Approximate values from a learned model:

When La$_{8}$Si$_{5}$As [I$\bar{4}$] is calculated with ML-r2SCAN, the intraband plasma frequency is 1.42 eV.

We ran ML-r2SCAN on Pd$_{8}$AuAs$_{2}$ [C2/m] and found that its intraband plasma frequency is 3.98 eV.

We ran ML-r2SCAN on Tc$_{5}$BeSi$_{2}$ [I4/mcm] and found that its intraband plasma frequency is 3.62 eV.

When Y3PdGa3 [C2/m] is calculated with ML-r2SCAN, the intraband plasma frequency is 2.48 eV.

We ran ML-r2SCAN on V3In10Cu3Sn2 [P4/mmm] and found that its intraband plasma frequency is 2.67 eV.

We ran ML-r2SCAN on Hf$_{2}$NbN [R$\bar{3}$m] and found that its intraband plasma frequency is 4.56 eV.

We ran ML-r2SCAN on Sc$_{2}$CoSi$_{3}$ [Cm] and found that its intraband plasma frequency is 3.00 eV.

When BaCa2Ga6 [P6/mmm] is calculated with ML-r2SCAN, the intraband plasma frequency is 3.47 eV.